Estimates from a network trained on simulations (not calculations):

Calculations on a (101)-oriented surface of magnesium tantalum oxide Mg2TaO4 [Pnnm, no. 58] (from the bulk band edges) with ML-r²SCAN yield an ionization energy of 3.08 eV.

Calculations on a (001)-oriented surface of gold vanadium oxide AuVO4 [Cmcm, no. 63] (from the bulk band edges) with ML-HSE06 yield an ionization energy of 7.74 eV.